Neural-network predictions for materials that may not exist:

* orthorhombic BaAgScTe2Se (space group Cmcm, No. 63), substitutional lanthanum on the barium site (La_Ba), in the growth that favours it most: ML-r2SCAN+rVV10 with HSE06 band edges (remark: further charges may be stable) formation energy with Fermi level at valence band top (charge 0) 1.16 eV